# Predictions of a model fitted to DFT

[ML-HSE06 with spin–orbit coupling] In0.4375Ga0.5625As0.8125P0.1875/CdSe heterojunction, pseudomorphic on GaAs(001) (remark: this method failed a lab check): electron barrier from In0.4375Ga0.5625As0.8125P0.1875 into CdSe = -0.34 eV
[ML-HSE06 with spin–orbit coupling] GaAs0.625Sb0.375/In0.875Al0.125As heterojunction, pseudomorphic on InAs(001) (remark: this method failed a lab check): electron barrier from GaAs0.625Sb0.375 into In0.875Al0.125As = -0.19 eV
[ML-HSE06 with spin–orbit coupling] GaAs/Al0.0625Ga0.9375As heterojunction, pseudomorphic on GaP(001) (remark: this method failed a lab check): electron barrier from GaAs into Al0.0625Ga0.9375As = 0.00 eV
[ML-HSE06 with spin–orbit coupling] CdSe/Cd0.3125Mg0.6875Se0.5Te0.5 heterojunction, pseudomorphic on GaSb(110) (remark: this method failed a lab check): electron barrier from CdSe into Cd0.3125Mg0.6875Se0.5Te0.5 = 1.04 eV
[ML-HSE06 with spin–orbit coupling] Si0.125Ge0.875/Ge heterojunction, pseudomorphic on Si0.5Ge0.5(001) (remark: this method failed a lab check): electron barrier from Si0.125Ge0.875 into Ge = 0.02 eV
[ML-HSE06 with spin–orbit coupling] Zn0.625Mg0.375S0.6875Te0.3125/In0.625Al0.375P0.6875Sb0.3125 heterojunction, pseudomorphic on Hg0.375Mg0.625S(001) (remark: this method failed a lab check): electron barrier from Zn0.625Mg0.375S0.6875Te0.3125 into In0.625Al0.375P0.6875Sb0.3125 = -0.06 eV
[ML-HSE06 with spin–orbit coupling] In0.125Ga0.875As0.625Sb0.375/Cd0.4375Hg0.5625Se heterojunction, pseudomorphic on GaSb(001) (remark: this method failed a lab check): electron barrier from In0.125Ga0.875As0.625Sb0.375 into Cd0.4375Hg0.5625Se = -0.55 eV
[ML-HSE06 with spin–orbit coupling] GaP/In0.5Al0.5P heterojunction, pseudomorphic on GaAs(110) (remark: this method failed a lab check): electron barrier from GaP into In0.5Al0.5P = 0.00 eV